Estimated by a model fitted to DFT

crystal	method	remark	work of separation [J m⁻²]
cubic Na (100) on cubic GdSb (100)	estimated r2SCAN+rVV10	-	0.9
cubic Mo3Ge (100) on cubic TaIr3 (100)	estimated r2SCAN+rVV10	-	4.77
hexagonal Pt2Ge (10-10) on cubic CaO (100)	estimated r2SCAN+rVV10	this method failed a lab check: work of separation	1.13
cubic TmMg (100) on monoclinic Cu6Sn5 (001)	estimated r2SCAN+rVV10	-	2.92
trigonal GaAsO4 (01-12) on tetragonal HfGeO4 (001)	estimated r2SCAN+rVV10	-	1.24
orthorhombic YSi (111) on monoclinic Y2GeO5 (20-1)	estimated r2SCAN+rVV10	this method failed a lab check: work of separation	1.36
cubic PtIn2 (110) on monoclinic MoTe2 (001)	estimated r2SCAN+rVV10	-	0.76
cubic Pd (110) on hexagonal Co (10-11)	estimated r2SCAN+rVV10	-	3.43
tetragonal NbGa3 (101) on tetragonal CaO2 (001)	estimated r2SCAN+rVV10	this method failed a lab check: work of separation	5.17
C2/m NbSb2(10-1) on Fm-3m Al(100)	estimated r2SCAN+rVV10	-	1.12
Pd (111) bonded to Li3PO4 (110)	estimated r2SCAN+rVV10	this method failed a lab check: a work of adhesion's change between two substrates	0.68
Fm-3m ScB12(111) on Pm-3m PrCd(100)	estimated r2SCAN+rVV10	-	3.96